Surrogate-model predictions

According to surrogate HSE06, Sr_Ga with a neighbouring V_Ga carrying total charge -4 in Ga2O3 (C2/m) (β-phase) has a long-range migration barrier of 2.34 eV.